To the reader: each result here is what a machine-learned model estimates the named functional would give, not a calculation or measurement. Some random noise has been added.

Modelling a single B atom replacing Si at an interface site in the WB2/Si(111) stack (remark: an idealized interface) with surrogate r2SCAN, one finds that the interface segregation energy (referenced to the dopant inside the semiconductor, negative if the best interface site attracts it) is -0.37 eV.
Surrogate HSE06 puts the binding energy (drop in energy from two distant neutral defects to one neutral pair) for TiO2 (P42/mnm) containing an extra Co atom between lattice sites and an interstitial O atom as nearest neighbours at 2.6 eV.
Surrogate HSE06 predicts the neutral binding energy (referenced to the two isolated neutral defects, positive if pairing is favoured) for a defect pair in silicon with one O atom in an interstitial position next to the Ni interstitial to be about 0.4 eV.
For a system consisting of a monovacancy with one C and one Sn substituted in its first shell in Ge (Fd-3m), the surrogate HSE06 total binding energy (energy released on assembling the neutral cluster from isolated neutral defects) is 0.65 eV.
